Estimated by a model fitted to DFT

Formula; Functional; Ideal work of separation [J/m2]
Sb(0001) (R-3m)/PrMg(110) (Pm-3m); ML-r2SCAN+rVV10; 1.24